crystal  symmetry  functional  onset of direct absorption at 1 per μm [eV]
Au₄Br₂C₁₀N₄S₄  P2₁/c, No. 14  ML-r2SCAN+rVV10 shifted to the HSE06 gap  1.89